# Machine-learning estimates for known or invented materials (not calculations)

ML-r2SCAN meta-GGA gives a Ni3Pb electrode on ZrO2 (remark: a learned potential made the glass; this method failed a lab check) an effective work function of 4.22 eV.

ML-r2SCAN meta-GGA predicts that an InY electrode on Al2O3 (remark: a learned potential made the glass; this method failed a lab check) has an effective work function of 3.45 eV.

ML-r2SCAN meta-GGA gives an Os3Y electrode on HfO2, interfacial oxygen 2 nm⁻² (remark: a learned potential made the glass; this method failed a lab check) an effective work function of 3.84 eV.

ML-r2SCAN meta-GGA gives a crystalline Nb3V electrode on Al2O3 (remark: a learned potential made the glass; this method failed a lab check) an effective work function of 3.91 eV.

ML-r2SCAN meta-GGA gives a La3Au electrode on ZrO2 (remark: a learned potential made the glass; this method failed a lab check) an effective work function of 3.57 eV.

ML-r2SCAN meta-GGA predicts that a Rh3Ti electrode on HfSiO4 (remark: a learned potential made the glass; this method failed a lab check) has an effective work function of 4.63 eV.

ML-r2SCAN meta-GGA predicts that Pt3La on amorphous SiO2 (remark: a learned potential made the glass; this method failed a lab check) has an effective work function of 3.74 eV.

ML-r2SCAN meta-GGA gives a crystalline W3Rh electrode on ZrO2, interfacial oxygen 4.5 nm⁻² (remark: a learned potential made the glass; this method failed a lab check) an effective work function of 4.41 eV.

ML-r2SCAN meta-GGA gives Zr3Mo on amorphous SiO2 (remark: a learned potential made the glass; this method failed a lab check) an effective work function of 3.61 eV.

ML-r2SCAN meta-GGA predicts that an AlZr electrode on SiO2 (remark: a learned potential made the glass; this method failed a lab check) has an effective work function of 3.87 eV.

ML-r2SCAN meta-GGA gives a crystalline AlWN2 electrode on HfO2 (remark: a learned potential made the glass; this method failed a lab check) an effective work function of 4.04 eV.

ML-r2SCAN meta-GGA gives a largely disordered RuSr electrode on ZrO2 (remark: a learned potential made the glass; this method failed a lab check) an effective work function of 3.50 eV.

ML-r2SCAN meta-GGA predicts that a crystalline Ta3NbN4 electrode on HfO2, interfacial oxygen 4.5 nm⁻² (remark: a learned potential made the glass; this method failed a lab check) has an effective work function of 4.59 eV.

ML-r2SCAN meta-GGA gives a crystalline BeTi electrode on Al2O3, interfacial oxygen 2 nm⁻² (remark: a learned potential made the glass; this method failed a lab check) an effective work function of 3.69 eV.

ML-r2SCAN meta-GGA gives a TaN electrode on ZrO2 (remark: a learned potential made the glass; this method failed a lab check) an effective work function of 3.81 eV.

ML-r2SCAN meta-GGA predicts that a crystalline Mo3AlN4 electrode on HfO2 (remark: a learned potential made the glass; this method failed a lab check) has an effective work function of 3.79 eV.